Rough figures, taken from calculations and perturbed at random.

In the case of Si (110) covered by Ru2Si, with Ge segregated at the interface (remark: this method failed its lab check), the n-SBH from approximate r2SCAN with HSE06 band edges is 0.9 eV.
Next is the InP1−xSbx (x = 0.125)/GaP1−xSbx (x = 0.625) heterojunction, coherently strained to (001)-oriented InP, where approximate HSE06 + spin-orbit coupling puts the conduction-band edge of GaP0.375Sb0.625 above that of InP0.875Sb0.125 at 0.5 eV.
The work of separation obtained with approximate r2SCAN+rVV10 for V2O5 (001)/Ge2As2Te5 (0001) is 0.11 J/m2.
Q: What is the approximate hybrid DFT (HSE06) binding energy (positive if bound) for neutral pair from neutral constituents for Cl replacing O next to La replacing Zr in monoclinic ZrO2 (P21/c, no. 14)? A: about 5.1 eV.
Entry for Be migration by the interstitial mechanism in GeO2 (P3121, α-quartz, charge +2): approximate DFT (r2SCAN) migration barrier height along [0 0 1] = 0.53 eV.
For reference, the approximate hybrid DFT (HSE06) binding energy (positive if bound) for Fermi level at the valence band maximum for Si replacing As next to an As vacancy in GaAs (remark: v_As can rearrange into a lower defect) is 0.6 eV.
Note that the approximate hybrid DFT (HSE06) binding energy (positive if bound) for neutral pair from neutral constituents for an In substitutional next to a Zn substitutional in Si is 0.9 eV.
In the approximate hybrid DFT (HSE06) description of interstitial Co diffusion in AlAs (singly positive, unpaired electrons: 2), the 3D migration energy barrier E_m is about 0.77 eV.
Density functional theory with approximate r2SCAN+rVV10 with HSE06 band edges puts the conduction-band edge of SnS above that of WSTe for a SnS/WSTe van der Waals heterostructure at 0.26 eV.
In this work, the binding energy (positive if bound) for Zr_Hf^0 + H_i^-1 → (Zr_Hf–H_i)^-1 for Zr on Hf's site next to interstitial H in HfO2 (Pca21) at the approximate DFT (r2SCAN) level is 0.26 eV.
Result for As migration by the interstitial mechanism in HfO2 (P21/c, monoclinic, charge +3), approximate hybrid DFT (HSE06) level, migration barrier height along [1 0 1]: about 3.45 eV.
Density functional theory with approximate HSE06 + spin-orbit coupling puts the valence-band edge of In0.9375Al0.0625As above that of GaSb for In0.9375Al0.0625As/GaSb on InAs(001) at -0.8 eV.
What does approximate PBE0 give for the binding energy (positive if bound) for Y_Al^+1 + V_Al^+2 → (Y_Al–V_Al)^+3 of Y replacing Al next to an Al vacancy in α-Al2O3 (R-3c, no. 167) (remark: the host may rearrange around Y_Al–v_Al(+3); Y_Al–v_Al can rearrange into a lower defect; v_Al(+2) can rearrange into a lower defect; the host may rearrange around v_Al(+2); v_Al can rearrange into a lower defect)? about 0.65 eV.
